Estimates, from a fitted model

Caption: the yttrium aluminum sulfide Y3AlS6 unit cell. ML-estimated band gap: 3.20 electron volts.

In the case of the magnesium nickel fluoride Mg0.99Ni0.01F2, the room-temperature ML-estimated band gap is 9.42 electron-volts.

Ti0.9H0.1N0.9 sample notes — ML-estimated highest phonon frequency should be 620 cm^-1.

We note that CaLaMn1.9Ga0.1O6.04 has an ML-estimated band gap of 1.36 eV.

Here we consider CdAl2Si2, which has an ML-estimated Vickers hardness H_V of 3.36 gigapascals.

Moreover, Ge2Te3 has an ML-estimated band gap of 1.63 eV.

In contrast, Mn2.34Fe0.5Si0.5P0.66 has an ML-estimated thermal conductivity of 0.0398 W/(cm K).

props['BiLiTe2O6']['ML-estimated band gap'] = '3.85 eV'

the cesium lanthanum titanium oxide Cs2La4Ti4O15 is characterized by an ML-estimated electron affinity of 2.05 electron-volts.

Here, Cd2Ba2As2O has an ML-estimated band gap of 0.39 eV.

Update: Mg3Sb0.87Bi1.13 ML-estimated band gap is 0.18 eV.

Here we consider Rb2PdBr4 (rubidium tetrabromopalladate(II)), which has an ML-estimated relative permittivity of 5.1.

The room-temperature ML-estimated energy gap in Pd3S4Bi is 0.84 electron-volts.

-- ML-estimated phononic thermal conductivity of the potassium calcium arsenide KCaAs is 2.0 W/(m K)

Quick answer: the cesium aluminum hydride Cs9Al5H24 has a room-temperature ML-estimated formation enthalpy of -0.34 eV per atom.

yeah ErGe2K3O7 has an ML-estimated band gap of 4.47 electron volts